InAsO3 [R3m], (0001) surface, from the bulk band edges by ML-HSE06 hybrid DFT -> ionization energy 7.25 eV
Ba₇SnTa₃₂O₈₈ [P312, trigonal], (112̄2) facet, from the bulk band edges by ML-r2SCAN meta-GGA -> ionization energy 6.46 eV